# Predictions of a model fitted to DFT (not calculations)

ML-r²SCAN run on rhombohedral TlLaS₂ (thallium lanthanum sulfide) (R3̄m) finished: density ρ = 5.72 g/cm^3